Machine-learning estimates for possibly hypothetical materials (not simulated directly):

The (01-15) surface of Cu₃Pb₂S₂ (R-3m) was studied in ML-r2SCAN meta-GGA, where its work function equals 4.35 eV.